Estimated by a model fitted to DFT

Q: What does surrogate HSE06 give for the (Al(Hf) + Cuᵢ) complex in monoclinic hafnium oxide?
A: The pairing energy for Al(Hf)⁻¹ + Cuᵢ⁺² ⇌ (Al(Hf)–Cuᵢ)⁺¹ (positive means attraction) is 1.53 eV.

Task: estimate the ML-predicted HSE06 result for the (Naᵢ + Siᵢ) complex in 3C-silicon carbide.
Answer: pairing energy for neutral pair from neutral constituents (positive means attraction) 0.72 eV

Task: estimate the ML-estimated HSE06 result for the (In(Ga) + Ni(Ga)) complex in wurtzite gallium nitride.
Answer: pairing energy for In(Ga)⁰ + Ni(Ga)⁺¹ ⇌ (In(Ga)–Ni(Ga))⁺¹ (positive means attraction) 0.02 eV

Task: estimate the surrogate HSE06 result for the (Au(Si) + Kᵢ) complex in silicon-I.
Answer: pairing energy for Fermi level at the valence band maximum (positive means attraction) 0.11 eV